# Approximate values from a learned model for possibly hypothetical materials (not first-principles results)

With ML-DFT (r2SCAN), we obtain for Ti$_{8}$BN$_{7}$ (Fm$\bar{3}$m) a K$_{0}$ of 279 GPa.
With ML-DFT (r2SCAN), we obtain for ordered Hf$_{0.4}$Zr$_{0.6}$B$_{2}$ (P6/mmm) a K$_{0}$ of 251 GPa.
With ML-DFT (r2SCAN), we obtain for Sr$_{4}$Ga$_{2}$O$_{7}$ (P2$_{1}$/c) a K$_{0}$ of 82 GPa.
With ML-DFT (r2SCAN), we obtain for Ag$_{3}$SbF$_{6}$ (R32) a K$_{0}$ of 39.2 GPa.
With ML-DFT (r2SCAN), we obtain for BeZn$_{2}$P$_{2}$ (I$\bar{4}$2d) a K$_{0}$ of 86 GPa.
With ML-DFT (r2SCAN), we obtain for LaSc$_{3}$Ni$_{8}$ (P3m1) a K$_{0}$ of 138 GPa.
With ML-r2SCAN+rVV10, we obtain for Na$_{4}$BaP$_{2}$ (R$\bar{3}$m) a K$_{0}$ of 31.9 GPa.
With ML-r2SCAN+rVV10, we obtain for AlTh$_{4}$S$_{3}$ (I4/mmm) a K$_{0}$ of 104 GPa.